La5Y3 [Cmmm] / ML-r2SCAN meta-GGA / plasma energy: 3.05 eV
hexagonal Ti2Os3Si [P63/mmc] / ML-r2SCAN meta-GGA / plasma energy: 2.92 eV
orthorhombic Rh2RuTe6 [Pnnm] / ML-r2SCAN meta-GGA / plasma energy: 1.99 eV
La2FeCo2 [Immm] / ML-r2SCAN meta-GGA / plasma energy: 2.55 eV
rhombohedral Ca3LaIn4 [R-3m] / ML-r2SCAN meta-GGA / plasma energy: 4.40 eV
orthorhombic Ba3PdAu3 [Imm2] / ML-r2SCAN meta-GGA / plasma energy: 3.08 eV
Er3CoC [Pm-3m] / ML-r2SCAN meta-GGA / plasma energy: 2.21 eV
tetragonal Pa5Sc3 [P4/mmm] / ML-r2SCAN meta-GGA / plasma energy: 4.40 eV